| Crystal | Space group | Method | Elastic constant (C44) [GPa] |
|---|---|---|---|
| ordered Ba0.5Sr0.5Sb2S6 | P2 | ML-r2SCAN | 13.4 |
| Na5Al3F14 | P21/c | ML-r²SCAN+U | 31.8 |
| BaTbAgS3 | C2/m | ML-r²SCAN+rVV10 | 32.3 |
| CrRhCuIn | P6/mmm | ML-r2SCAN | 54.5 |
| Ca3PdSnO6 (calcium palladium tin oxide) | C2/c | ML-r2SCAN | 53.5 |
| Eu2CaBi2 intermetallic | Cmc21 | ML-r²SCAN+rVV10 and r²SCAN | 17.1 |
| Ti2Ba2OF10 | R-3 | ML-r2SCAN | 30.1 |
| GaCr7AlSc7O24 | P21 | ML-r²SCAN+U | 103.4 |
| Ca6Zn6AsIr3 | P-3m1 | ML-r2SCAN | 24.9 |
| Pr2Os3B6 | C2/c | ML-r2SCAN | 126.6 |
| In22Hf6C5S33 | Pmn21 | ML-r2SCAN | 18.1 |
| Ca2P3 (calcium phosphide) | P1 | ML-r²SCAN+rVV10 | 34.2 |
| RuMnCN | P21/c | ML-r2SCAN | 130.5 |
| Ca2Ti3In2MoO13 | Cc | ML-r²SCAN+U | 70.3 |
| Ti10CuAs5 | I422 | ML-r2SCAN | 75.0 |
| Sc5Zr4Mg intermetallic | P4/mmm | ML-r2SCAN | 50.9 |
| NdGaBi | F-43m | ML-r²SCAN+rVV10 | 21.3 |
| ScIr4MgGa2 | Pmm2 | ML-r2SCAN | 97.6 |
| ordered Mg0.25Hg0.75Se | P-43m | ML-r²SCAN+rVV10 | 19.6 |
| Hg3Cr4Mn2Te10O | P63mc | ML-r²SCAN+rVV10 and r²SCAN | 14.2 |
| B2CdO4 | I41/a | ML-r2SCAN | 71.2 |
| La3BiS6 (lanthanum bismuth sulfide) | R-3 | ML-r2SCAN | 20.5 |
| Ni3Al2Zr7MgCa4 | R-3m | ML-r2SCAN | 33.7 |
| Y2Al2Ge (yttrium aluminum germanide) | Cmcm | ML-r2SCAN | 53.4 |
| HfTiSiBRh10 | P4/mmm | ML-r2SCAN | 158.6 |
| Sr2Mg2Ag intermetallic | C2/c | ML-r2SCAN | 11.9 |
| Ru2AlAs (ruthenium aluminum arsenide) | P4/mmm | ML-r2SCAN | 65.8 |
| Ca2YNi6Zn9 intermetallic | P6/mmm | ML-r2SCAN | 41.9 |
| Y3SbO7 | Cmcm | ML-r2SCAN | 96.7 |
| Au2Mn4GeN | P-3m1 | ML-r2SCAN | 43.1 |
| Rh16Sn11Ti3La2Sr6 | P-4m2 | ML-r2SCAN | 34.0 |
| TaCo2SbPt2O12 | P3m1 | ML-r²SCAN+U | 80.1 |